Estimates for ideal, clean interfaces

P4/mbm Nb3B2(110) on Fd-3m LaNi2(111) by surrogate r2SCAN+rVV10 → work of separation 3.41 J m-2
film of rhombohedral BaSnF6(10-10) on cubic SrN2O6(100) by surrogate r2SCAN+rVV10 → work of separation 0.58 J m-2
P-6m2 LiPd(10-10) on I4/mmm In(101) by surrogate r2SCAN+rVV10 → work of separation 2.55 J m-2
film of cubic Ca(100) on rhombohedral Ni3C(11-23) by surrogate r2SCAN+rVV10 → work of separation 2.83 J m-2
film of rhombohedral Sr3P2O8(0001) on orthorhombic YScO3(110) by surrogate r2SCAN+rVV10 → work of separation 1.36 J m-2
film of cubic Cu(100) on tetragonal WSi2(101) by surrogate r2SCAN+rVV10 → work of separation 3.22 J m-2
film of orthorhombic Cu2SnTe3(101) on rhombohedral La2GeI2(0001) by surrogate r2SCAN+rVV10 (remark: this method failed a lab check: work of separation) → work of separation 0.25 J m-2
film of orthorhombic NiB(111) on orthorhombic LiC(101) by surrogate r2SCAN+rVV10 (remark: this method failed a lab check: work of separation) → work of separation 0.76 J m-2
film of tetragonal Cu2WS4(001) on rhombohedral B6O(01-12) by surrogate r2SCAN+rVV10 → work of separation 1.26 J m-2
film of tetragonal IrO2(110) on cubic ScSe(100) by surrogate r2SCAN+rVV10 → work of separation 3.56 J m-2
film of trigonal SiTe2(01-11) on tetragonal BaSrTi2O6(110) [perovskite (100)] by surrogate r2SCAN+rVV10 (remark: this method failed a lab check: work of separation) → work of separation 0.47 J m-2
film of cubic Ag(111) on tetragonal InGaAs2(100) [zincblende (110)] by surrogate r2SCAN+rVV10 (remark: this method failed a lab check: work of separation) → work of separation 1.18 J m-2
film of hexagonal MgB2(10-11) on cubic TaN(100) by surrogate r2SCAN+rVV10 → work of separation 2.41 J m-2
P-3m1 Pr2O2Se(01-11) on Pm-3m BaSnO3(100) by surrogate r2SCAN+rVV10 → work of separation 1.75 J m-2
film of hexagonal Mg(0001) on cubic Ti2C(111) by surrogate r2SCAN+rVV10 → work of separation 2.98 J m-2
film of cubic Au(100) on tetragonal AlInAs2(100) [zincblende (110)] by surrogate r2SCAN+rVV10 (remark: this method failed a lab check: work of separation) → work of separation 1.58 J m-2
F-43m InP(100) on P-4m2 InGaP2(100) [zincblende (110)] by surrogate r2SCAN+rVV10 → work of separation 1.54 J m-2
film of orthorhombic TiB(001) on cubic Pt(100) by surrogate r2SCAN+rVV10 → work of separation 5.67 J m-2
I-4 Ni3P(110) on R-3m CuCrO2(1-102) by surrogate r2SCAN+rVV10 (remark: this method failed a lab check: work of separation) → work of separation 1.45 J m-2
film of cubic Bi2Ru2O7(111) on rhombohedral Bi(0001) by surrogate r2SCAN+rVV10 → work of separation 0.64 J m-2
film of tetragonal NbP(001) on cubic LuIr2(100) by surrogate r2SCAN+rVV10 → work of separation 4.31 J m-2
film of cubic SrTiO3(110) on cubic CdF2(110) by surrogate r2SCAN+rVV10 → work of separation 1.43 J m-2
film of cubic HoN(100) on tetragonal K2PdCl4(001) by surrogate r2SCAN+rVV10 → work of separation 0.48 J m-2
film of orthorhombic IrGe(001) on orthorhombic Pt2Ge3(001) by surrogate r2SCAN+rVV10 → work of separation 3.5 J m-2
film of cubic PrB6(111) on tetragonal BaCu2O2(100) by surrogate r2SCAN+rVV10 (remark: this method failed a lab check: work of separation) → work of separation 1.2 J m-2
film of hexagonal YSi2(11-20) on orthorhombic Ru5Si3(010) by surrogate r2SCAN+rVV10 → work of separation 3.37 J m-2
C2 Ni5Ge3(100) on Fd-3m Si(110) by surrogate r2SCAN+rVV10 (remark: this method failed a lab check: work of separation) → work of separation 3.25 J m-2
film of cubic Co2MnAl(110) on cubic V3Ge(110) by surrogate r2SCAN+rVV10 → work of separation 4.88 J m-2
film of cubic PrCd(111) on cubic TlCl(110) by surrogate r2SCAN+rVV10 (remark: this method failed a lab check: work of separation) → work of separation 1.18 J m-2
film of hexagonal Zr2InN(0001) on orthorhombic YGe(111) by surrogate r2SCAN+rVV10 → work of separation 2.93 J m-2
film of cubic YNi2(110) on monoclinic Ta6S(001) by surrogate r2SCAN+rVV10 → work of separation 4.33 J m-2
film of tetragonal HfH2(101) on orthorhombic V6Si5(010) by surrogate r2SCAN+rVV10 → work of separation 3.19 J m-2